Estimates, from a fitted model

compound | ML-estimated bandgap [electron-volts]
Ag2GeTe4Zn | 0.80
SrRb2SiO4 | 5.46
AuOF | 1.95
Al0.06Ga0.94N | 3.45
Cmcm BaYLiSe3 | 2.70
KLaZnSe3 | 2.73
Fm-3m Cs0.6Rb1.4NaZnCl6 | 5.11
Cs2EuSiS5 | 2.05
Y3CrSe6 | 0.83
Ag2S4GeZn | 2.54
Hg3S6H8C14N10 | 3.25
IF3 | 3.13
Ba3Ta1.96Bi0.04ZnO9 | 4.17
GeO0.2Se0.8 | 1.32
VBi(SO4)2 | 2.27
Pnma SrSm0.6Cr0.4CuTe3 | 0.70